# A fitted model's guesses

[ML-r²SCAN] SbPd6Zn (R-3m): C33 = 252 GPa